Predictions of a model fitted to DFT for known or invented materials (not calculations)

Q: What does ML-r²SCAN + SOC give for Sr3Lu6GaF27 in C2/m, no. 12?
A: The valence spin splitting is 0.0 meV.